a-Te57S38Al5 / ML-r2SCAN with HSE06's shift (remark: a learned potential made the glass; this method failed a lab check) / predicted Tauc gap: 0.62 eV
a-Al0.66B0.34O0.73N0.51 / ML-r2SCAN with HSE06's shift (remark: a learned potential made the glass; this method failed a lab check) / predicted Tauc gap: 4.97 eV
amorphous Al52B42Ge6 oxide / ML-r2SCAN with HSE06's shift (remark: a learned potential made the glass; this method failed a lab check) / predicted Tauc gap: 5.73 eV
a-Si0.88Zn0.12O0.9N0.65 / ML-r2SCAN with HSE06's shift (remark: a learned potential made the glass; this method failed a lab check) / predicted Tauc gap: 4.70 eV
a-HfO2-WO3 (44 mol% WO3, balance HfO2) / ML-r2SCAN with HSE06's shift (remark: a learned potential made the glass; this method failed a lab check) / predicted Tauc gap: 4.17 eV
a-In2O3-ZnO-TiO2 (36.2 mol% ZnO and 18.8 mol% TiO2, balance In2O3) / ML-r2SCAN with HSE06's shift (remark: a learned potential made the glass; this method failed a lab check) / predicted Tauc gap: 2.55 eV
a-In2O3-Ga2O3-WO3 (27.6 mol% WO3 and 25.9 mol% Ga2O3, balance In2O3) / ML-r2SCAN with HSE06's shift (remark: a learned potential made the glass; this method failed a lab check) / predicted Tauc gap: 3.37 eV
a-Al2O3-B2O3-GeO2 (21.4 mol% GeO2 and 12.5 mol% B2O3, balance Al2O3) / ML-r2SCAN with HSE06's shift (remark: a learned potential made the glass; this method failed a lab check) / predicted Tauc gap: 5.12 eV
a-Se40As23Ge19Ga18 / ML-r2SCAN with HSE06's shift (remark: a learned potential made the glass; this method failed a lab check) / predicted Tauc gap: 1.07 eV
a-Nb2O5-Ta2O5 (45 mol% Ta2O5, balance Nb2O5) / ML-r2SCAN with HSE06's shift (remark: a learned potential made the glass; this method failed a lab check) / predicted Tauc gap: 4.26 eV
amorphous Zr36Ti29Ta26Ge9 oxide / ML-r2SCAN with HSE06's shift (remark: a learned potential made the glass; this method failed a lab check) / predicted Tauc gap: 4.40 eV
a-Ta0.95Te0.05O0.72N1.17 / ML-r2SCAN with HSE06's shift (remark: a learned potential made the glass; this method failed a lab check) / predicted Tauc gap: 3.00 eV
a-S83Ge9As8 / ML-r2SCAN with HSE06's shift (remark: a learned potential made the glass; this method failed a lab check) / predicted Tauc gap: 2.40 eV
a-Al2O3-GeO2-SiO2 (39.9 mol% Al2O3 and 11.2 mol% SiO2, balance GeO2) / ML-r2SCAN with HSE06's shift (remark: a learned potential made the glass; this method failed a lab check) / predicted Tauc gap: 4.73 eV
a-Nb2O5-Ta2O5-La2O3 (22 mol% Ta2O5 and 3 mol% La2O3, balance Nb2O5) / ML-r2SCAN with HSE06's shift (remark: a learned potential made the glass; this method failed a lab check) / predicted Tauc gap: 4.21 eV
amorphous Sb23Ge20Te57 / ML-r2SCAN with HSE06's shift (remark: a learned potential made the glass; this method failed a lab check) / predicted Tauc gap: 0.55 eV
amorphous Al2O3/TiO2-doped SiO2 (9.9 mol% Al2O3 and 7.7 mol% TiO2) / ML-r2SCAN with HSE06's shift (remark: a learned potential made the glass; this method failed a lab check) / predicted Tauc gap: 4.74 eV
amorphous Si62Ca19Y10B9 oxynitride with 10% N / ML-r2SCAN with HSE06's shift (remark: a learned potential made the glass; this method failed a lab check) / predicted Tauc gap: 5.93 eV
a-SiO2-CaO-ZnO (24 mol% CaO and 4 mol% ZnO, balance SiO2) / ML-r2SCAN with HSE06's shift (remark: a learned potential made the glass; this method failed a lab check) / predicted Tauc gap: 6.34 eV
amorphous B2O3-doped ZnO (18.3 mol% B2O3) / ML-r2SCAN with HSE06's shift (remark: a learned potential made the glass; this method failed a lab check) / predicted Tauc gap: 3.30 eV
a-SnO2-PbO-La2O3 (35.5 mol% PbO and 7.5 mol% La2O3, balance SnO2) / ML-r2SCAN with HSE06's shift (remark: a learned potential made the glass; this method failed a lab check) / predicted Tauc gap: 2.82 eV
amorphous Al55Co29La11Ba5 oxide / ML-r2SCAN with HSE06's shift (remark: a learned potential made the glass; this method failed a lab check) / predicted Tauc gap: 4.35 eV
amorphous Ti46Y24Si19Al11 oxide / ML-r2SCAN with HSE06's shift (remark: a learned potential made the glass; this method failed a lab check) / predicted Tauc gap: 4.37 eV
a-Si0.87Ba0.07Al0.06O1.16N0.5 / ML-r2SCAN with HSE06's shift (remark: a learned potential made the glass; this method failed a lab check) / predicted Tauc gap: 5.43 eV